Estimates from a network trained on simulations for materials that may not exist (not first-principles results).

formula; symmetry; case; theory; remark; result
amorphous B22.3Si20.6O21.7N35.4; -; -; ML-r²SCAN; a learned potential made the glass; static dielectric constant ε0 5.6
Ti4AgHg; P4/mmm; neutral Hg vacancy, Hg-rich; ML-r²SCAN+rVV10; -; E_f 2.0 eV
TlAgMg2S4(0 1 -2) slab; P1, triclinic; -; ML-r²SCAN; -; surface energy σ 0.5 J/m²
SrSn(BO3)2(10-10) slab; R-3, rhombohedral; from the bulk band edges; ML-HSE06; -; IP 8.6 eV
SrPbSiS4(1 0 0) slab; P2_1/m, monoclinic; -; ML-r²SCAN+rVV10; -; IP 5.7 eV
Tl3BS3; P2_1/m, monoclinic; V_Tl; ML-r²SCAN with HSE06 band edges; further charges may be stable; trap level Et − Ev (0/1−) 0.1 eV
IrSc on amorphous Al2O3; -; -; ML-r²SCAN; "a learned potential made the glass; this method failed a lab check"; effective work function of the metal on the dielectric 3.6 eV
InMo gate electrode on amorphous ZrO2, with 2 interfacial O atoms per nm²; -; -; ML-r²SCAN; "a learned potential made the glass; this method failed a lab check"; effective work function of the metal on the dielectric 4.2 eV
Rb2S5(001) (P2_12_12_1)/AgInS2(101) (I-42d); -; -; ML-r²SCAN+rVV10 with HSE06 band edges; -; valence-band offset (Rb2S5 minus AgInS2) -0.1 eV
orthorhombic ruthenium sesquisilicide; -; P_Si; ML-HSE06; further charges may be stable; trap level Et − Ev (1+/0) 1.1 eV
Hf dissolved in Co at 700 K; -; -; ML-r²SCAN; -; grain boundary segregation free energy -0.8 eV
interface of Ag0.5K0.5NbO3 with Sr0.5Ba0.5TiO3 on AgNbO3(001); -; -; an ML model of a dielectric-dependent hybrid with spin–orbit coupling; this method failed a lab check; valence-band offset (K0.5Ag0.5NbO3 minus Ba0.5Sr0.5TiO3) 0.1 eV
Ba2Cu15Si15Pd4Au2; P2/m, monoclinic; -; ML-r²SCAN+rVV10; -; bulk modulus K 122 GPa
Ag2SbF5(2 0 -1) slab; Cm, monoclinic; -; ML-r²SCAN; -; surface energy σ 0.3 J/m²
InGaP2(100) (P-4m2) [zincblende (110)] on top of Cr(110) (Im-3m); -; -; ML-r²SCAN+rVV10; this method failed a lab check; interfacial work of separation 3.1 J/m²
BaSrAl4O8; P-31m; -; ML-r²SCAN; -; predicted electronic band gap 5.1 eV
SrTiO3; R3c; interstitial O, in the growth that favours it most; ML-r²SCAN with HSE06 band edges; further charges may be stable; formation energy with the Fermi level at midgap 2.8 eV
interface of PbSn0.75Zr0.25O3 with Sr0.5Ba0.5HfO3 on BaSnO3(001); -; -; an ML model of a dielectric-dependent hybrid with spin–orbit coupling; this method failed a lab check; conduction-band offset (Ba0.5Sr0.5HfO3 minus PbZr0.25Sn0.75O3) 1.6 eV
KMgF3(100) (Pm-3m)/AgTcO4(001) (I4_1/a); -; -; ML-r²SCAN+rVV10 with HSE06 band edges; -; valence-band offset (KMgF3 minus AgTcO4) -1.6 eV
Cd(0001) in contact with NaCl(110); -; -; ML-r²SCAN+rVV10; this method failed a lab check; interfacial work of separation 0.3 J/m²
MoO(AsO4); P4/n; -; ML-r²SCAN+U+rVV10; -; bulk modulus K 59 GPa
Si6ON4; P2_1/c, monoclinic; -; ML-r²SCAN+rVV10; -; bulk modulus K 136 GPa
Sn3NdS4(1 0 -1) slab; P2/c, monoclinic; -; ML-r²SCAN+rVV10; -; work function φ 4.1 eV
indium gallium zinc oxide (ZnInGaO4); R3m, rhombohedral; (11-20)-oriented surface; ML-r²SCAN; -; Cl adsorption energy (r2SCAN) 0.3 eV
LaYCr8As12P12(3 1 0) slab; Im-3, cubic; -; ML-r²SCAN; -; surface energy σ 1.1 J/m²
Ba3Sr2In10Se12S8; R3c, rhombohedral; Se_Ba; ML-HSE06; further charges may be stable; trap level Et − Ev (1+/0) 0.5 eV
Ga4As3P; P-43m, cubic; H_i, in the growth regime where the defect forms most readily; ML-r²SCAN with HSE06 band edges; further charges may be stable; formation energy with the Fermi level at midgap 2.2 eV
Ni(111) in contact with CaTiO3(001); -; -; ML-r²SCAN+rVV10 with HSE06 band edges; -; electron Schottky barrier 0.3 eV
barium hexathiohypodiphosphate (Ba2P2S6); P2_1/c, monoclinic; (0 1 1)-oriented surface, from the bulk band edges; ML-r²SCAN+rVV10; -; IP 5.7 eV
germanium diselenide (GeSe2); Fdd2, orthorhombic; Te_Se; ML-DD-RSH-CAM; further charges may be stable; trap level Et − Ev (0/1−) 2.5 eV
Zn2HfWO6; R3; -; ML-r²SCAN+U; -; predicted electronic band gap 1.6 eV
Zr6Ti6CO8; P4/mbm; neutral O vacancy, O-rich; ML-r²SCAN; -; E_f 5.5 eV